Learned estimates of DFT results for known or invented materials (not simulated directly).

C7H8Br2Pd (P2/c)
functional: ML-r2SCAN+rVV10
electron band mass: 3 m_e

La3CuSiSe7 (P63)
functional: ML-r2SCAN+rVV10
electron band mass: 0.8 m_e

Mg5Sn2 (P42/mnm), (103) facet
functional: an ML model of the study of adsorption in HSE06+D4 (starting from r2SCAN's structures)
energy change on fluorine adsorption using the HSE06 hybrid functional with Grimme's D4 dispersion: -2.5 eV

Bi2GeO5 (C2/m), migration of the Ge vacancy, ion charge: 2, path: the easiest
functional: ML-r2SCAN on a learned potential's paths
diffusion barrier: 1.9 eV

ScNiSi contact to CdTe(001)
functional: ML-r2SCAN with HSE06 band edges
remark: this method failed a lab check
electron injection barrier: 0.3 eV

Ca4SbTe3 (Pm-3m)
functional: ML-r2SCAN+rVV10
bulk modulus B_0: 41 GPa

VPt2 contact to 6H-SiC(000-1)
functional: ML-r2SCAN with HSE06 band edges
remark: this method failed a lab check
electron injection barrier: 0.9 eV

Ni2In3 contact to Si(001)
functional: ML-r2SCAN
interfacial energy σ: 0.7 J/m²

La2TeS2 (P-4n2), temperature: 300
functional: ML-r2SCAN
average lattice thermal conductivity κ_L at room temperature without isotope scattering (Boltzmann transport equation, r2SCAN): 2.6 W m-1 K-1

AgAlSiO4 (I-4)
functional: ML-r2SCAN
electron band mass: 0.5 m_e

LaAl3Si4Se4 (R3)
functional: ML-HSE06
optical dielectric constant: 8

Ba3SrSc2Nb2O12 (P21/m)
functional: ML-r2SCAN
remark: without LO-TO splitting
ω_max(Γ): 827 1/cm

RuAl(110)–WO3(010) interface
functional: ML-r2SCAN+rVV10
remark: this method failed a lab check
work of separation W_sep: 1.0 J/m²

Y20TmAl6Tl3Rh2 (R3m)
functional: ML-r2SCAN
remark: 4f levels left out
predicted electronic band gap: 0.0 eV

Y4Mg7Ge6 (C2/m)
functional: ML-r2SCAN
plasma frequency ω_p: 2.3 eV

Na2Li2AsPO7 (C2/m)
functional: ML-r2SCAN+U
predicted electronic band gap: 4.9 eV